Estimates, from a fitted model

Columns: ML-estimated heat of formation [eV atom⁻¹]; ML-estimated modulus of rigidity [GPa]
LiGa3H4Cl8 -1.0 5.4
K2GeO3 -2.1 21.0
La4In2O9 -3.1 48.4
SnW3 0.18 124
Sn3Se8 -0.34 14.3
As2Sn -0.08 30.0
LaAl4 -0.39 41.7
Cd2C6 0.55 40.1